LiRaCuF6 (P312) was studied in ML-r2SCAN meta-GGA, where its conduction-band effective mass equals 33 m_e.